Within ML-r²SCAN with HSE06's shift, a-Ta2O5-ZrO2-BaO (molar ratio 39.9:30.8:29.4) (remark: a learned potential made the glass; this method failed a lab check) is found to have a predicted Tauc gap energy E_T of 4.93 eV.